At the ML-r2SCAN+rVV10 level, a Rb3AuO(100)/ZnSiAs2(100) junction, fit 4 (remark: this method failed a lab check) shows a work of separation of 1.08 J/m2.
At the ML-r2SCAN+rVV10 level, a CoGa(110)/MoSi2(001) junction (remark: this method failed a lab check) shows a work of separation of 3.28 J/m2.
At the ML-r2SCAN+rVV10 level, a NiAl(110)/CuAl2(110) junction (remark: this method failed a lab check) shows a work of separation of 2.79 J/m2.
At the ML-r2SCAN+rVV10 level, a PrCd(100)/SrMg2Sb2(10-11) junction (remark: this method failed a lab check) shows a work of separation of 1.13 J/m2.
According to ML-r2SCAN+rVV10, a MoP(0001)/Ta2C(10-10) junction, fit 2 (remark: this method failed a lab check) has a work of separation of 5.56 J/m2.
At the ML-r2SCAN+rVV10 level, an AlPO4(0001)/InGaO3(0001) junction (remark: this method failed a lab check) shows a work of separation of 1.84 J/m2.
At the ML-r2SCAN+rVV10 level, a BaSrTi2O6(110) [perovskite (100)]/Zr(10-10) junction (remark: this method failed a lab check) shows a work of separation of 3.22 J/m2.
At the ML-r2SCAN+rVV10 level, I4/mmm NbPd3(112) on Pnma La2TiO5(001) (remark: this method failed a lab check) shows a work of separation of 1.80 J/m2.
According to ML-r2SCAN+rVV10, C2/m NbAs2(20-1) on C2/c Y2SiO5(10-1) (remark: this method failed a lab check) has a work of separation of 0.77 J/m2.
According to ML-r2SCAN+rVV10, Fd-3m ZrW2(100) on P63/mmc NiAs(10-11) (remark: this method failed a lab check) has a work of separation of 4.47 J/m2.
At the ML-r2SCAN+rVV10 level, P21/m HfTe3(001) on P-3m1 SnS2(0001), fit 2 (remark: this method failed a lab check) shows a work of separation of 0.26 J/m2.
At the ML-r2SCAN+rVV10 level, a NaTmS2(10-14)/SrTe(100) junction (remark: this method failed a lab check) shows a work of separation of 0.56 J/m2.
At the ML-r2SCAN+rVV10 level, Fm-3m NaF(100) on Pm-3m BaSnO3(100), fit 2 (remark: this method failed a lab check) shows a work of separation of 0.92 J/m2.
At the ML-r2SCAN+rVV10 level, a KF(100)/HgCdO2(100) junction (remark: this method failed a lab check) shows a work of separation of 0.39 J/m2.
At the ML-r2SCAN+rVV10 level, a TmMg(100)/TiSi2(111) (Fddd) junction (remark: this method failed a lab check) shows a work of separation of 3.19 J/m2.
At the ML-r2SCAN+rVV10 level, C2/m MgV2O6(201) on Pnma PbCl2(101) (remark: this method failed a lab check) shows a work of separation of 0.40 J/m2.